Machine-learning estimates, not calculations

m-ZrO2, Ca–Mg complex (CaZr–MgZr) / ML-HSE06 hybrid DFT / binding energy Eb (Fermi energy at the conduction band edge, energy cost of separating the pair) -0.58 eV